Learned estimates of DFT results for real and hypothetical materials.

* GaAs1−xSbx (x = 0.625)–AlAs heterointerface, pseudomorphic on GaSb(001): ML-HSE06 + spin-orbit coupling (remark: this method failed a lab check) electron barrier from the first layer into the second 0.24 eV
* InxAl1−xSb (x = 0.25)–In0.125Al0.75Ga0.125Sb heterointerface, pseudomorphic on In0.0625Ga0.9375Sb(001): ML-HSE06 + spin-orbit coupling (remark: this method failed a lab check) electron barrier from the first layer into the second 0.00 eV
* CdS1−xSex (x = 0.8125)–In0.8125Ga0.1875As0.3125P0.6875 heterointerface, pseudomorphic on GaSb(001): ML-HSE06 + spin-orbit coupling (remark: this method failed a lab check) electron barrier from the first layer into the second 0.01 eV
* InxAl1−xAs (x = 0.4375)–Zn0.5Mg0.5S0.875Se0.125 heterointerface, pseudomorphic on In0.4375Al0.5625As(001): ML-HSE06 + spin-orbit coupling (remark: this method failed a lab check) electron barrier from the first layer into the second 0.17 eV
* Ge1−xSnx (x = 0.0625)–AlAs1−xSbx (x = 0.1875) heterointerface, pseudomorphic on Si(001): ML-HSE06 + spin-orbit coupling (remark: this method failed a lab check) electron barrier from the first layer into the second -0.27 eV
* AlAs0.5625Sb0.4375/In0.375Al0.3125Ga0.3125As on In0.375Al0.625As(001): ML-HSE06 + spin-orbit coupling (remark: this method failed a lab check) electron barrier from the first layer into the second -0.45 eV
* AlxGa1−xN (x = 0.5)–Mg0.1875Cd0.0625Zn0.75O heterointerface, pseudomorphic on Al0.125Ga0.875N(0001): ML-HSE06 + spin-orbit coupling (remark: this method failed a lab check) electron barrier from the first layer into the second -0.92 eV
* GaAs0.125Sb0.875/In0.4375Al0.5625Sb on InAs0.4375Sb0.5625(001): ML-HSE06 + spin-orbit coupling (remark: this method failed a lab check) electron barrier from the first layer into the second 0.78 eV
* AlAs1−xPx (x = 0.4375)–GaAs1−xSbx (x = 0.1875) heterointerface, pseudomorphic on GaAs(001): ML-HSE06 + spin-orbit coupling (remark: this method failed a lab check) electron barrier from the first layer into the second 0.13 eV
* InAs0.9375Sb0.0625/In0.1875Al0.8125As0.125Sb0.875 on InAs(001): ML-HSE06 + spin-orbit coupling (remark: this method failed a lab check) electron barrier from the first layer into the second 1.38 eV
* InxGa1−xSb (x = 0.3125)–In0.25Al0.375Ga0.375As0.1875Sb0.8125 heterointerface, pseudomorphic on GaSb(001): ML-HSE06 + spin-orbit coupling (remark: this method failed a lab check) electron barrier from the first layer into the second 0.20 eV
* In0.5625Ga0.4375As/In0.8125Al0.1875As0.9375P0.0625 on InP(001): ML-HSE06 + spin-orbit coupling (remark: this method failed a lab check) electron barrier from the first layer into the second 0.14 eV
* Al0.3125Ga0.6875As0.625P0.375–GaP1−xSbx (x = 0.1875) heterointerface, pseudomorphic on CdS0.8125Te0.1875(001): ML-HSE06 + spin-orbit coupling (remark: this method failed a lab check) electron barrier from the first layer into the second -0.15 eV
* AlN–CdxZn1−xO (x = 0.125) heterointerface, pseudomorphic on ZnO(0001): ML-HSE06 + spin-orbit coupling (remark: this method failed a lab check) electron barrier from the first layer into the second -1.58 eV
* InAs0.375P0.625/AlAs0.1875Sb0.8125 on AlAs0.25Sb0.75(001): ML-HSE06 + spin-orbit coupling (remark: this method failed a lab check) electron barrier from the first layer into the second 1.00 eV
* InAs1−xPx (x = 0.375)–MgS heterointerface, pseudomorphic on InP(001): ML-HSE06 + spin-orbit coupling (remark: this method failed a lab check) electron barrier from the first layer into the second 1.21 eV